Surrogate-model predictions

When a Ge-on-Mo substitution paired with an Ag-on-Mo substitution (Ge_Mo–Ag_Mo) in molybdenite (MoS2) [P63/mmc, #194] is calculated with ML-hybrid DFT (HSE06), the binding energy of the complex (> 0 is attractive) for (Ag_Mo–Ge_Mo)^3- from Ag_Mo^1- + Ge_Mo^2- is -0.22 eV.
We ran ML-estimated hybrid DFT (HSE06) on a Li-on-Ga substitution paired with a Hf-on-Ga substitution (Li_Ga–Hf_Ga) in GaN and found that its binding energy of the complex (> 0 is attractive) for neutral pair from neutral constituents is 3.36 eV.
When As on Si's site next to S on C's site in 4H-SiC [P63mc] is calculated with ML-hybrid DFT (HSE06), the binding energy of the complex (> 0 is attractive) for (As_Si–S_C)^2+ from As_Si^1+ + S_C^1+ is -0.21 eV.
When interstitial O paired with a P-on-Zn substitution (O_i–P_Zn) in ZnTe is calculated with surrogate hybrid DFT (HSE06), the binding energy of the complex (> 0 is attractive) for Fermi level at the valence band maximum is 0.43 eV.
When Be on C's site next to interstitial Cr in C [Fd-3m] is calculated with ML-estimated hybrid DFT (HSE06), the binding energy of the complex (> 0 is attractive) for (Be_C–Cr_i)^1- from Be_C^2- + Cr_i^1+ is 3.57 eV.
When a native Si interstitial paired with a substitutional P impurity (Si_i–P_Si) in Si is calculated with ML-hybrid DFT (HSE06), the binding energy of the complex (> 0 is attractive) for Fermi level at the valence band maximum is -0.72 eV.
When Ag on Si's site next to Te on O's site in α-quartz SiO2 [P3221] is calculated with ML-hybrid DFT (HSE06), the binding energy of the complex (> 0 is attractive) for Fermi level at the conduction band minimum is 1.06 eV.
We ran ML-estimated hybrid DFT (HSE06) on a Ga-on-Si substitution paired with a C-on-O substitution (Ga_Si–C_O) in sinoite (Si2N2O) and found that its binding energy of the complex (> 0 is attractive) for (C_O–Ga_Si)^1- from C_O^0 + Ga_Si^1- is -0.07 eV.
When interstitial Mn paired with a Lu-on-Hf substitution (Mn_i–Lu_Hf) in polar orthorhombic HfO2 [Pca21, #29] is calculated with surrogate hybrid DFT (HSE06), the binding energy of the complex (> 0 is attractive) for neutral pair from neutral constituents is 3.47 eV.
When interstitial F paired with a Li-on-Ga substitution (F_i–Li_Ga) in monoclinic Ga2O3 is calculated with ML-predicted hybrid DFT (HSE06), the binding energy of the complex (> 0 is attractive) for neutral pair from neutral constituents is 1.58 eV.
When a S-on-As substitution paired with a Mn-on-Ga substitution (S_As–Mn_Ga) in GaAs is calculated with estimated hybrid DFT (HSE06), the binding energy of the complex (> 0 is attractive) for (Mn_Ga–S_As)^0 from Mn_Ga^1- + S_As^1+ is 0.69 eV.
We ran ML-predicted hybrid DFT (HSE06) on interstitial Cl paired with interstitial C (Cl_i–C_i) in GaP and found that its binding energy of the complex (> 0 is attractive) for Fermi level at the valence band maximum is 0.73 eV.
When interstitial C paired with a S-on-Te substitution (C_i–S_Te) in CdTe is calculated with ML-hybrid DFT (HSE06), the binding energy of the complex (> 0 is attractive) for (S_Te–C_i)^2+ from S_Te^0 + C_i^2+ is 0.52 eV.
When a N-on-O substitution paired with a Be-on-Al substitution (N_O–Be_Al) in α-Al2O3 is calculated with estimated hybrid DFT (HSE06), the binding energy of the complex (> 0 is attractive) for (Be_Al–N_O)^3+ from Be_Al^0 + N_O^3+ is 2.78 eV.
We ran ML-predicted hybrid DFT (HSE06) on an Y-on-Ge substitution paired with an In-on-Ge substitution (Y_Ge–In_Ge) in α-quartz GeO2 and found that its binding energy of the complex (> 0 is attractive) for (In_Ge–Y_Ge)^2- from In_Ge^1- + Y_Ge^1- is -0.83 eV.
We ran ML-hybrid DFT (HSE06) on interstitial Na paired with a F-on-P substitution (Na_i–F_P) in InP and found that its binding energy of the complex (> 0 is attractive) for (F_P–Na_i)^1+ from F_P^0 + Na_i^1+ is 0.51 eV.
When a P-on-O substitution paired with a Cd-on-Zn substitution (P_O–Cd_Zn) in ZnO is calculated with estimated hybrid DFT (HSE06), the binding energy of the complex (> 0 is attractive) for (Cd_Zn–P_O)^1+ from Cd_Zn^0 + P_O^1+ is 0.26 eV.
We ran ML-estimated hybrid DFT (HSE06) on Mn on Al's site next to S on N's site in wurtzite AlN [P63mc] and found that its binding energy of the complex (> 0 is attractive) for (Mn_Al–S_N)^1- from Mn_Al^1- + S_N^0 is 0.92 eV.
When a native O interstitial paired with a Hf-on-Ga substitution (O_i–Hf_Ga) in InGaZnO4 [P2/m, #10] (an ordered alloy) is calculated with ML-hybrid DFT (HSE06), the binding energy of the complex (> 0 is attractive) for Fermi level at the conduction band minimum is 1.51 eV.
When interstitial F paired with a S-on-N substitution (F_i–S_N) in BN [F-43m, #216] is calculated with ML-estimated hybrid DFT (HSE06), the binding energy of the complex (> 0 is attractive) for (S_N–F_i)^0 from S_N^1+ + F_i^1- is 1.1 eV.
We ran estimated hybrid DFT (HSE06) on interstitial O paired with a substitutional Te impurity (O_i–Te_Ge) in Ge and found that its binding energy of the complex (> 0 is attractive) for neutral pair from neutral constituents is 0.11 eV.
When interstitial Co paired with a Ti-on-Hf substitution (Co_i–Ti_Hf) in hafnon (HfSiO4) is calculated with surrogate hybrid DFT (HSE06), the binding energy of the complex (> 0 is attractive) for (Ti_Hf–Co_i)^1+ from Ti_Hf^0 + Co_i^1+ is 0.82 eV.
We ran ML-hybrid DFT (HSE06) on a La-on-Zr substitution paired with a F-on-O substitution (La_Zr–F_O) in zircon-type ZrSiO4 and found that its binding energy of the complex (> 0 is attractive) for neutral pair from neutral constituents is 5.91 eV.
When a Nb-on-W substitution paired with a Nb-on-W substitution (Nb_W–Nb_W) in 2H-WS2 [P63/mmc, #194] is calculated with ML-predicted hybrid DFT (HSE06), the binding energy of the complex (> 0 is attractive) for (Nb_W–Nb_W)^2- from Nb_W^1- + Nb_W^1- is -0.63 eV.
When a Sn-on-Si substitution paired with a Si-on-N antisite defect (Sn_Si–Si_N) in β-Si3N4 is calculated with estimated hybrid DFT (HSE06), the binding energy of the complex (> 0 is attractive) for (Si_N–Sn_Si)^3- from Si_N^1- + Sn_Si^2- is 0.51 eV.
We ran estimated hybrid DFT (HSE06) on interstitial F paired with a Sb-on-Si substitution (F_i–Sb_Si) in zinc-blende Si0.5Ge0.5 [F-43m, #216] (an ordered alloy) and found that its binding energy of the complex (> 0 is attractive) for (Sb_Si–F_i)^0 from Sb_Si^1+ + F_i^1- is 0.41 eV.
When Ga on O's site next to N on O's site in cubic Sc2O3 [Ia-3] is calculated with ML-estimated hybrid DFT (HSE06), the binding energy of the complex (> 0 is attractive) for Fermi level in the middle of the gap is 2.39 eV.
We ran surrogate hybrid DFT (HSE06) on a Be monovacancy paired with an In-on-Be substitution (V_Be–In_Be) in bromellite (BeO) and found that its binding energy of the complex (> 0 is attractive) for (In_Be–V_Be)^0 from In_Be^1+ + V_Be^1- is 1.41 eV.
When a Mn-on-Ti substitution paired with an Al-on-Ti substitution (Mn_Ti–Al_Ti) in anatase TiO2 is calculated with ML-predicted hybrid DFT (HSE06), the binding energy of the complex (> 0 is attractive) for Fermi level at the host's own trapped hole's level is 0.09 eV.